Task: estimate the ML-r²SCAN+rVV10 with HSE06 band edges result for TiN (100) on Cs₂S₃ (110) (remark: this method failed a lab check).
Answer: ΦBp 1.6 eV

Q: What does ML-r²SCAN+rVV10 shifted to the HSE06 gap give for orthorhombic Mg₂S₂O₄ in Ama2, orthorhombic?
A: The η_max of an ideal 0.5 μm thick solar cell (direct transitions only) is 0 %.